Estimated by a model fitted to DFT

{"formula": "Pm-3m ZrIr3(111) on Fddd TiSi2(010)", "xc": "ML-r²SCAN+rVV10", "interfacial work of separation [J/m²]": 4.54}
{"formula": "cubic Mo₃Si (110)/cubic Ca₃BiN (110) junction", "xc": "ML-r²SCAN+rVV10", "remark": "this method failed a lab check: work of separation", "interfacial work of separation [J/m²]": 2.75}